In2AsP [R3m], O on P's site, in the growth that favours it most / ML-r²SCAN+rVV10 with HSE06 band edges (remark: further charges may be stable) / formation energy with Fermi level in mid gap 1.5 eV